Compound; Symmetry; Case; Functional; Remark; Result
hexagonal praseodymium indate; P63cm, no. 185; -; ML-r²SCAN; 4f levels left out; predicted bandgap energy 2.60 eV
bcc zinc metal; -; single silicon impurity atom; ML-r²SCAN; -; solution energy relative to the elemental solute 0.90 eV
69.1HfO2–24.5SrO–6.4Ta2O5 glass (mol%); -; -; ML-r²SCAN+rVV10; a learned potential made the glass; formation energy -3.60 eV per atom
InGaP (In fraction 0.9375)/GaAsP (P fraction 0.1875), coherently strained to (001)-oriented ZnS; -; -; ML-HSE06+SOC; this method failed a lab check; E_c(second layer) - E_c(first layer) 0.48 eV
Al0.54Si0.37Sr0.09O1.451N0.126 glass; -; -; an ML model of a learned potential; -; density ρ 2.85 g cm⁻³
orthorhombic ZrGe2(010) grown on monoclinic Bi2In4S9(100), coincidence cell 2; -; -; ML-r²SCAN+rVV10; this method failed a lab check; ideal work of separation 1.32 J m-2
As42Sb27Se31 glass; -; -; ML-r²SCAN+rVV10; a learned potential made the glass; density ρ 5.16 g cm⁻³
orthorhombic Ir3Se(130); Cmcm, no. 63; -; ML-r²SCAN; -; CH3 adsorption energy (r2SCAN) 0.47 eV
K2CuNpO6; I4/m; interstitial O; ML-r²SCAN with HSE06 band edges; further charges may be stable; (+1/0) defect level above the top of the valence band 0.95 eV
CaNiAs; P-6m2; -; ML-r²SCAN+rVV10; -; ΔH_f -0.89 eV per atom
orthorhombic Pb3O4(110)/cubic Ge(110) junction, coincidence cell 4; -; -; ML-r²SCAN+rVV10 with HSE06 band edges; -; E_v(film) - E_v(substrate) -1.47 eV
57.5SrO–19.8Y2O3–22.8SiO2 glass (mol%); -; -; an ML model of a learned potential; -; density ρ 4.33 g cm⁻³
triclinic Ag2BiCuAl4O12; P-1, no. 2; -; ML-r²SCAN; -; predicted bandgap energy 0.59 eV
4H-SiC–Ti0.9Dy0.1O1.95 interface; -; -; ML-r²SCAN with hybrid band edges; "a learned potential made the glass; this method failed a lab check; 4f levels left out"; E_c(insulator) - E_c(semiconductor) -0.42 eV
film of RuAl(110) on CeO2(111); -; -; ML-r²SCAN+rVV10; this method failed a lab check; ideal work of separation 1.90 J m-2
orthorhombic TeRu5(131); Cmmm, no. 65; -; an ML model of the study of adsorption in HSE06+D4 (starting from r²SCAN+rVV10's structures); -; adsorption energy E_ads of CO calculated using HSE06 with the D4 dispersion correction -2.26 eV
amorphous Ga16Te63Se21; -; -; ML-HSE; a learned potential made the glass; predicted band gap excluding tail states 1.32 eV
tetragonal CaMoO4(001) grown on cubic AlSb(100); -; -; ML-r²SCAN+rVV10; this method failed a lab check; ideal work of separation 0.87 J m-2
HfZr8; P6/mmm; (10-10) surface; ML-r²SCAN; -; surface energy 1.87 J m-2
Sc4BiO2; Cmcm; -; ML-r²SCAN; -; shear elastic modulus 51 GPa
V14WMo; Cmmm; -; ML-r²SCAN; -; bulk modulus 182 GPa
triclinic Rh3Pt8Cu2; P-1, no. 2; -; ML-r²SCAN; -; plasma frequency 3.52 eV
Tl/c-BN(001) contact; -; -; ML-r²SCAN; -; interface energy per unit area 5.07 J m-2
InAs0.3125P0.6875/In0.25Ga0.75Sb on In0.25Al0.75Sb(001); -; -; ML-HSE06+SOC; this method failed a lab check; E_v(first layer) - E_v(second layer) -0.59 eV